- FePd2Y3 (P4/mmm, tetragonal): ML-PBEsol enthalpy of formation -0.56 eV per atom